# Estimates from a network trained on simulations for known or invented materials (not simulated directly)

Compound & Space group & Case & Theory & Remark & Result \\
\hline
tetragonal ZrO$_{2}$ (100) on a rhombohedral AlF$_{3}$ (11$\bar{2}$0) substrate & - & - & ML-r2SCAN+rVV10 with HSE06 band edges & - & valence offset (film less substrate) 4.42 eV \\
Fe$_{3}$CoGeIr$_{3}$ & Pm$\bar{3}$n & (321) face & ML-GGA-PBEsol & - & work function 4.74 eV \\
Ge$_{64}$Se$_{36}$ glass (at.%) & - & - & ML-r2SCAN with HSE06's shift & a learned potential made the glass; this method failed a lab check & predicted Tauc gap 0.54 eV \\
CsTa2O5F & I-4m2 & - & ML-HSE & - & predicted band gap 5.02 eV \\
interface of GaSb$_{0.75}$As$_{0.25}$ with GaSb on AlSb(001) & - & - & ML-HSE06 with spin–orbit coupling & this method failed a lab check & hole barrier from the first layer into the second 0.00 eV \\
Pb (111) deposited on monoclinic tungsten trioxide-structured WO$_{3}$ (010) & - & - & ML-r2SCAN+rVV10 & this method failed a lab check & work of separation 0.53 J/m² \\
SrPdZn$_{2}$Si (strontium palladium zinc silicide) & Imm2 & - & ML-r²SCAN & - & bulk modulus 76 GPa \\
(SiO$_{2}$)$_{0.5}$(GeO$_{2}$)$_{0.3}$(WO$_{3}$)$_{0.2}$ glass & - & - & ML-r²SCAN & a learned potential made the glass & static dielectric constant 5.23 \\
Sn$_{2}$VO$_{6}$ (tin vanadium oxide) & Amm2 & - & ML-r2SCAN+U & - & shear modulus 107 GPa \\
intermetallic YAlZn$_{5}$Ga$_{4}$ & P$\bar{4}$m2 & - & ML-r²SCAN & - & plasma frequency 4.93 eV \\
SrHfV2Sb2 & P-4m2 & - & ML-r2SCAN+rVV10 & - & predicted band gap 0.00 eV \\
Na3CrO4 & P2/m & - & ML-r2SCAN+U and HSE06 & - & static dielectric constant 7.5 \\
Li$_{2}$BeGeS$_{4}$ & Pna2$_{1}$ & - & ML-r2SCAN and r2SCAN+rVV10 & - & static dielectric constant 7.1 \\
Li$_{2}$BeGeO$_{4}$ & I$\bar{4}$ & V$_{Ge}$[0] defect, μ_Ge at the Ge-rich limit & ML-r²SCAN & - & formation energy 10.74 eV \\
interface of MgS with CdSe on Ge(110) & - & - & ML-HSE06 with spin–orbit coupling & this method failed a lab check & electron barrier from the first layer into the second -1.34 eV \\
cubic Pd$_{3}$Sn (110) deposited on fluorite-type NiSi$_{2}$ (111) & - & - & ML-r2SCAN+rVV10 & this method failed a lab check & work of separation 3.37 J/m² \\